Values estimated by a neural network for possibly hypothetical materials (not calculations)

Ca2CoSb2O8 (space group C2/m) by ML-HSE06 -> estimated least direct gap 3.08 eV
Sr4Zr2Mn2Se5O5 (space group Cmc21) by ML-r2SCAN+rVV10 -> bulk over shear modulus 2.06